Compound, Method, Remark, Young's modulus [GPa]
non-crystalline As21Se17Y62, ML-r2SCAN+rVV10, a learned potential made the glass, 64
amorphous Co54Y19Hf14Fe13 oxide, ML-r2SCAN+rVV10, a learned potential made the glass, 113
non-crystalline Si46Sb24S30, ML-r2SCAN+rVV10, a learned potential made the glass, 43
non-crystalline Ge12Te67S21, ML-r2SCAN+rVV10, a learned potential made the glass, 19
non-crystalline 59.6GeO2-18Al2O3-16.1ZrO2-6.2Ga2O3 (mol%), ML-r2SCAN+rVV10, a learned potential made the glass, 96
amorphous Si91Ta9 oxide, ML-r2SCAN+rVV10, a learned potential made the glass, 67
amorphous Co70Fe10Sr10Ta10, ML-r²SCAN, a learned potential made the glass; the modulus is about 15% above a fully relaxed glass's, 100
non-crystalline Sc0.62Sr0.38O1.123N0.125, ML-r2SCAN+rVV10, a learned potential made the glass, 91
a-Ta66Ir18Si16, ML-r²SCAN, a learned potential made the glass; the modulus is about 15% above a fully relaxed glass's, 185
non-crystalline Te0.86B0.14O1.761N0.112, ML-r2SCAN+rVV10, a learned potential made the glass, 45
amorphous Nb68Pb26Mg6 oxynitride with 95% N, ML-r2SCAN+rVV10, a learned potential made the glass, 84
non-crystalline C69Zn31 (2.617 g/cm3), ML-r2SCAN+rVV10, a learned potential made the glass, 247
non-crystalline 86.2GeO2-6.4Ga2O3-4.3SiO2-3.2ZrO2 (mol%), ML-r2SCAN+rVV10, a learned potential made the glass, 47
non-crystalline Zr0.94Y0.06O1.457N0.342, ML-r2SCAN+rVV10, a learned potential made the glass, 144
non-crystalline 47.1MgO-19Al2O3-11.8K2O-22.2SiO2 (mol%), ML-r2SCAN+rVV10, a learned potential made the glass, 79
non-crystalline 40.8B2O3-59.2PbO (mol%), ML-r2SCAN+rVV10, a learned potential made the glass, 36
amorphous Cu77Ga23 oxide, ML-r2SCAN+rVV10, a learned potential made the glass, 80
amorphous Si74C26 at 2.174 g/cm³, ML-r2SCAN+rVV10, a learned potential made the glass, 117
non-crystalline 76.4WO3-12.4Ta2O5-11.2GeO2 (mol%), ML-r2SCAN+rVV10, a learned potential made the glass, 45
non-crystalline Ge37W24As5Se34, ML-r2SCAN+rVV10, a learned potential made the glass, 59
non-crystalline 44.6SiO2-17.6Al2O3-17.6In2O3-20.3ZnO (mol%), ML-r2SCAN+rVV10, a learned potential made the glass, 95
non-crystalline Zn0.75Si0.18Sr0.07O0.53N0.433, ML-r2SCAN+rVV10, a learned potential made the glass, 103
a-Fe45Hf24Co23Ta8, ML-r²SCAN, a learned potential made the glass; the modulus is about 15% above a fully relaxed glass's, 130
non-crystalline 78.8HfO2-15.8La2O3-5.5P2O5 (mol%), ML-r2SCAN+rVV10, a learned potential made the glass, 112
amorphous Sn65Te18Zn17 oxide, ML-r2SCAN+rVV10, a learned potential made the glass, 104
non-crystalline 34.2Al2O3-53.7MgO-12.1WO3 (mol%), ML-r2SCAN+rVV10, a learned potential made the glass, 124
a-Hf71Fe16Zr9Al4, ML-r²SCAN, a learned potential made the glass; the modulus is about 15% above a fully relaxed glass's, 87
amorphous S51Zr49 oxide, ML-r2SCAN+rVV10, a learned potential made the glass, 65
non-crystalline 43.5TiO2-38.8SiO2-17.6Al2O3 (mol%), ML-r2SCAN+rVV10, a learned potential made the glass, 96
non-crystalline 38ZrO2-33SiO2-29TiO2 (mol%), ML-r2SCAN+rVV10, a learned potential made the glass, 100
non-crystalline 53ZnO-33SnO2-14MgO (mol%), ML-r2SCAN+rVV10, a learned potential made the glass, 114
amorphous Ru56B19Ti25, ML-r²SCAN, a learned potential made the glass; the modulus is about 15% above a fully relaxed glass's, 177